Source of all values: a machine-learned model estimating the named method's output, not calculations or measurements. Some random noise has been added.

Property: neutral-state binding energy; system: the nearest-neighbour pair of the C-on-Si substitution and the S_i defect in SiGe, ordered as zinc blende (the real alloy is random); estimated HSE06 value: 0.7 eV.
[estimated HSE06] The binding energy (energy released when two neutral defects form a neutral pair) for a complex of Nb at an interstitial site and Nb at an interstitial site at nearest-neighbour separation in Y2O3 (Ia-3) is 1.4 eV.
With estimated HSE06, the pairing energy (isolated neutral defects minus neutral pair, positive if bound) for the F_Se substitutional defect adjacent to the N_i defect in zinc-blende ZnSe is 2.71 eV.
If estimated r2SCAN is used for the Ru interstitial sitting between the Ga film and the Si(111) surface (remark: an idealized interface), the resulting segregation energy (minimum dopant energy over interface sites minus its energy within the semiconductor) is -2.2 eV.
For In(101) on MoSi-ended Mo3Si(001) (A15 structure) with B at a dose of 1.2e15 cm^-2 trapped beneath the film (remark: this method has passed no lab check, and failed one on pairs that react), estimated r2SCAN+rVV10 gives the interfacial work of separation as 1.3 J/m2.
In this work, the interface segregation energy (lowest-energy interface site minus semiconductor bulk site) for the O interstitial at the Pt/Ge(111) interface (remark: an idealized interface) at the estimated r2SCAN level is -1.0 eV.
What does estimated r2SCAN give for the film-substrate work of separation (including relaxation, with the impurity remaining on the surface where it is more stable) of the Ni(001)/HfO2(-111) (baddeleyite structure) interface after the addition of 5.7e14 N atoms per square centimetre (remark: not checked against measurements)? 0.5 J/m2.
The value we adopt for the estimated r2SCAN energy of segregation (dopant at the optimal interface site minus dopant in the semiconductor) of an extra Ag atom between lattice sites in the interfacial region of NbGe2/Ge(110) (remark: an idealized interface) is -2.3 eV.
